{"formula": "Se3O4PF", "sg": "Amm2", "case": "(010) surface", "xc": "ML-DFT-r2SCAN", "E_vac − E_VBM [eV]": 7.48}
{"formula": "amorphous alumina with a Lu3Ti metal gate, with 4.5 O/nm² at the interface", "xc": "ML-DFT-r2SCAN", "remark": "a learned potential made the glass", "unrelaxed interfacial separation energy per unit area [J m⁻²]": 3.68}
{"formula": "lanthanum lutetium oxide/lead metastannate heterostructure, pseudomorphic on CaZr0.75Hf0.25O3(001)", "xc": "an ML model of a dielectric-dependent hybrid+SOC", "remark": "this method failed a lab check", "Ec(PbSnO3) - Ec(LaLuO3) [eV]": -3.41}
{"formula": "Nb2Ti2MgPb5O15", "sg": "Cm", "xc": "ML-DFT-HSE06", "estimated bandgap energy [eV]": 3.35}
{"formula": "Mg6Zn25Si4Ni25", "sg": "P3m1", "xc": "ML-DFT-r2SCAN", "bulk modulus B [GPa]": 136}
{"formula": "antiperovskite Ti3InN (110) deposited on monoclinic Bi2Se3O10 (11-1)", "xc": "ML-r2SCAN+rVV10", "remark": "this method failed a lab check", "work of separation (WoS) [J m⁻²]": 5.05}
{"formula": "CaNbO2N", "sg": "P4mm", "xc": "ML-DFT-r2SCAN", "hole effective mass [m0]": 0.90}
{"formula": "LaIn0.75Al0.25O3/Sr0.5Pb0.5Zr0.75Ti0.25O3 heterostructure, pseudomorphic on PbZr0.75Ti0.25O3(001)", "xc": "an ML model of a dielectric-dependent hybrid+SOC", "remark": "this method failed a lab check", "Ev(LaAl0.25In0.75O3) - Ev(Sr0.5Pb0.5Zr0.75Ti0.25O3) [eV]": -0.61}
{"formula": "ScPd2Ga/zinc oxide (0001) interface", "xc": "ML-DFT-r2SCAN", "interface energy per unit area [J m⁻²]": -2.59}
{"formula": "amorphous Sb71Zn29 oxide", "xc": "ML-DFT-HSE06", "remark": "a learned potential made the glass", "estimated bandgap energy with band tails included [eV]": 3.46}
{"formula": "Sn4Ra3BaTe4O4", "sg": "P4/nmm", "xc": "ML-r2SCAN and r2SCAN+rVV10", "ion-clamped dielectric constant": 11.0}
{"formula": "CuZn(110) on ZnF2(100) (rutile structure)", "xc": "ML-r2SCAN+rVV10 with HSE06 band edges", "Schottky barrier height for electrons [eV]": 1.31}